Estimated by a model fitted to DFT

Crystal; Method; Remark; Result
cubic LaNi₂ (100) on a monoclinic TaSb₂ (20-1) substrate; surrogate r²SCAN+rVV10; -; interface separation energy 2.3 J m-2
trigonal Sb₂Te (0001) on a rhombohedral RbLuO₂ (10-14) substrate; surrogate r²SCAN+rVV10; this method failed a lab check: work of separation; interface separation energy 0.4 J m-2
tetragonal Ba₂OTe (001) on a columbite CaNb₂O₆ (010) substrate; surrogate r²SCAN+rVV10; -; interface separation energy 0.8 J m-2
Cu(001) on BaO-ended BaSnO3(001) (cubic perovskite structure); surrogate r²SCAN+rVV10; this method failed a lab check: a work of adhesion's change between two substrates; work of interfacial separation per unit area 0.8 J m-2
P4/mmm CuAu(110) on P63/mmc Ta2AlC(0001); surrogate r²SCAN+rVV10; -; interface separation energy 4.5 J m-2
Pt₃Sn (111) in contact with ZnF₂ (100); surrogate r²SCAN+rVV10; this method has passed no lab check, and failed one on pairs that react; work of interfacial separation per unit area 0.5 J m-2
hexagonal Hf (10-11) on a rhombohedral SrSn₂As₂ (0001) substrate; surrogate r²SCAN+rVV10; -; interface separation energy 1.7 J m-2
I4/mcm Fe2B(101) on Im-3m Ra(100); surrogate r²SCAN+rVV10; -; interface separation energy 1.6 J m-2
fcc Au (100) on a tetragonal W₂B (001) substrate; surrogate r²SCAN+rVV10; -; interface separation energy 4.2 J m-2
I4/mmm Sr2ZnN2(001) on R-3m NaHF2(11-20); surrogate r²SCAN+rVV10; -; interface separation energy 0.5 J m-2
C2/m TaAs2(20-1) on Pm-3n Mo3Ga(110); surrogate r²SCAN+rVV10; -; interface separation energy 3.4 J m-2
hexagonal TaSi₂ (0001) on an orthorhombic Si₂N₂O (100) substrate; surrogate r²SCAN+rVV10; this method failed a lab check: work of separation; interface separation energy 2.7 J m-2
fcc Co (111) on a tetragonal CoGa₃ (100) substrate; surrogate r²SCAN+rVV10; -; interface separation energy 3.1 J m-2
I4/mmm MoSi2(001) on I4/mmm PbF4(001); surrogate r²SCAN+rVV10; this method failed a lab check: work of separation; interface separation energy 3.4 J m-2
Al (001) in contact with KCl (001); surrogate r²SCAN+rVV10; this method failed a lab check: a work of adhesion's change between two substrates; work of interfacial separation per unit area 0.3 J m-2
hexagonal Mo₂GaC (0001) on a fcc Au (111) substrate; surrogate r²SCAN+rVV10; -; interface separation energy 3.7 J m-2
Al(111) on ZnWO4(010) (wolframite structure); surrogate r²SCAN+rVV10; this method failed a lab check: a work of adhesion's change between two substrates; work of interfacial separation per unit area 0.9 J m-2
hexagonal La (0001) on a tetragonal PdHg (101) substrate; surrogate r²SCAN+rVV10; -; interface separation energy 2.5 J m-2
tetragonal Nb₅Se₄ (100) on a 1T'-MoTe₂ (001) substrate; surrogate r²SCAN+rVV10; -; interface separation energy 0.2 J m-2
Cmcm CrB(010) on Fm-3m NaI(100); surrogate r²SCAN+rVV10; this method failed a lab check: work of separation; interface separation energy 0.7 J m-2
zinc-blende AlSb (111)A on a rhombohedral TlSbTe₂ (0001) substrate; surrogate r²SCAN+rVV10; -; interface separation energy 0.6 J m-2
Fd-3m Bi2Ru2O7(100) on Fm-3m LaN(100); surrogate r²SCAN+rVV10; this method failed a lab check: work of separation; interface separation energy 1.9 J m-2
cubic YN (100) on a cubic RbCaF₃ (110) substrate; surrogate r²SCAN+rVV10; -; interface separation energy 0.5 J m-2
cubic ScPt (110) on a cubic TlBr (110) substrate; surrogate r²SCAN+rVV10; this method failed a lab check: work of separation; interface separation energy 0.9 J m-2
hexagonal NbN (10-10) on a cubic SnF₃ (100) substrate; surrogate r²SCAN+rVV10; this method failed a lab check: work of separation; interface separation energy 0.8 J m-2
F-43m ScNiBi(110) on I4/mcm RbN3(001); surrogate r²SCAN+rVV10; -; interface separation energy 1 J m-2
hexagonal Be (0001) on a monoclinic Ni₃Sn₄ (100) substrate; surrogate r²SCAN+rVV10; -; interface separation energy 2.8 J m-2
monoclinic Lu₂WO₆ (101) on a tetragonal Ba₂OTe (001) substrate; surrogate r²SCAN+rVV10; -; interface separation energy 0.9 J m-2
cubic Sc₃InN (111) on a hexagonal ZnO (0001)A substrate; surrogate r²SCAN+rVV10; this method failed a lab check: work of separation; interface separation energy 4.7 J m-2
Ti (0001) in contact with ScPO₄ (100); surrogate r²SCAN+rVV10; this method failed a lab check: a work of adhesion's change between two substrates; work of interfacial separation per unit area 1.5 J m-2
ε-GaSe (0001) on a monoclinic ZnWO₄ (110) substrate; surrogate r²SCAN+rVV10; -; interface separation energy 0.3 J m-2
cubic LaH₂ (111) on an orthorhombic Cs₂P₃ (111) substrate; surrogate r²SCAN+rVV10; this method failed a lab check: work of separation; interface separation energy 0.6 J m-2